Predictions of a model fitted to DFT for materials that may not exist (not first-principles results):

Task: estimate the ML-r2SCAN meta-GGA result for amorphous HfO2-SiO2-GeO2 (31 mol% SiO2 and 15 mol% GeO2, balance HfO2) (remark: a learned potential made the glass).
Answer: static dielectric constant 10.7

Task: estimate the ML-r2SCAN meta-GGA result for Ti$_{0.53}$Al$_{0.47}$O$_{1.77}$ glass (remark: a learned potential made the glass).
Answer: static dielectric constant 18.2

Task: estimate the ML-r2SCAN meta-GGA result for silicon boron aluminum oxynitride glass (B/(Si+B+Al) = 0.1, Al/(Si+B+Al) = 0.07, N/(N+O) = 0.78) (remark: a learned potential made the glass).
Answer: static dielectric constant 7.6

Q: What does ML-r2SCAN meta-GGA give for La$_{0.47}$Nb$_{0.36}$Ti$_{0.17}$O$_{1.94}$ glass (remark: a learned potential made the glass)?
A: The static dielectric constant is 23.3.